Hf2ZrCo2Ge5 (space group I4/mmm) was studied in ML-DFT-PBEsol, where its E_f equals -0.63 eV/atom.
A neutral Al vacancy defect (VAl) in niobium aluminum oxide (Nb4AlO3) (space group P6_3/mmc) (Al-rich limit) was studied in ML-DFT-r2SCAN, where its energy of formation equals 2.68 eV.